Predictions of a model fitted to DFT (not first-principles results).

According to ML-r²SCAN+rVV10 and r²SCAN, Zn<sub>2</sub>TeSe (space group P-4m2) has an elastic stiffness constant C<sub>33</sub> of 82 GPa. At the ML-r2SCAN level, Mg<sub>2</sub>Sc<sub>14</sub>Te<sub>9</sub> (space group I4/m) shows an elastic stiffness constant C<sub>33</sub> of 118 GPa.